ML-HSE06 + SOC gives the interface of AlP with GaP0.4375As0.5625, (110) orientation, at the in-plane lattice constant of ZnS0.4375Se0.5625 (remark: this method failed a lab check) a VBM of AlP relative to GaAs0.5625P0.4375 of -0.90 eV. ML-r2SCAN gives Fe8Al2Ge (C2/m) a K_0 of 150 GPa. ML-r2SCAN+U gives Na2Ca6In3AgF24 (P1) an E_f of -3.49 eV per atom. ML-r2SCAN gives the (1-10) Ti2Al6Ga7Cu2 surface (P1) a surface energy of 1.08 J m⁻².